A fitted model's guesses for possibly hypothetical materials (not calculations).

compound	space group	system	method	energy to exchange two nearby atoms [eV]
CaZrSb₂	#164	pair of Sb_Zr and Zr_Sb antisite defects, charge: 0	ML-r²SCAN+rVV10	5.22
ScCu₂	#139	pair of Cu_Sc and Sc_Cu antisite defects, charge: 0	ML-DFT-r2SCAN	2.24